Estimates from a network trained on simulations for possibly hypothetical materials (not calculations)

## Sr0.51Si0.49OxNy glass (N/(N+O) = 0.32)
an ML model of a learned potential results
density ρ: 3.76 g/cm³

## Tb6Al3Si (I4/mcm), (110) surface
ML-r2SCAN results
workfunction: 3.35 eV

## triclinic Li2Cd3GeTe3Se2S (010) surface (P1)
ML-r2SCAN+rVV10 results
surface energy per unit area: 0.41 J/m2

## glassy Co81W19
ML-r2SCAN results
remark: a learned potential made the glass
density ρ: 11.64 g/cm³

## orthorhombic Y2Ni3Zn (110) surface (Fmmm)
ML-RPBE results
adsorption energy of COOH calculated with the RPBE functional: -1.67 eV

## a-Hf0.9B0.1O1.95/single-layer WS2 interface
ML-r2SCAN with hybrid band edges results
remark: a learned potential made the glass; this method failed a lab check
conduction band discontinuity ΔE_c (positive if higher in Hf0.9B0.1O1.95): 1.92 eV

## tetragonal LiZr3N4 (I4/mmm)
ML-r2SCAN results
estimated band gap E_g: 0.00 eV

## two-layer YGaAs
ML-r2SCAN+rVV10 results
remark: this method failed a lab check
energy per unit area required to separate the layers: 0.357 J/m2

## Zn0.25Cd0.75Se/In0.6875Al0.3125As0.625P0.375 on InP(110)
ML-HSE06 + SOC results
remark: this method failed a lab check
valence band discontinuity ΔE_v (positive if higher in Zn0.25Cd0.75Se): -0.51 eV

## monoclinic Tl4Al2O5 (011) surface (P21/c)
ML-r2SCAN+rVV10 results
surface energy per unit area: 0.43 J/m2

## orthorhombic Bi7Ir2Se2 (Imm2)
ML-r2SCAN results
shear modulus: 21.8 GPa

## orthorhombic SnGe4Se5 (011) surface (Pnma)
ML-r2SCAN results
surface energy per unit area: 0.20 J/m2

## orthorhombic Mg2Si2Ge5Te6Se5 (Pmc21)
ML-r2SCAN+rVV10 results
estimated band gap E_g: 0.70 eV

## GaP0.3125As0.6875/In0.375Al0.625As0.25P0.75 interface, pseudomorphic on Si(001)
ML-HSE06 + SOC results
remark: this method failed a lab check
conduction band discontinuity ΔE_c (positive if higher in In0.375Al0.625As0.25P0.75): -0.24 eV

## trigonal Tl3Ge3S2 (P-3m1), Ge_Tl
ML-r2SCAN+rVV10 with HSE06 band edges results
remark: further charges may be stable
trap level E_t − E_v (+/0): 0.42 eV

## orthorhombic BCTSe (BaCu2SnSe4) (Ama2), Sn_Ba
ML-r2SCAN with HSE06 band edges results
remark: further charges may be stable
trap level E_t − E_v (+/0): 0.07 eV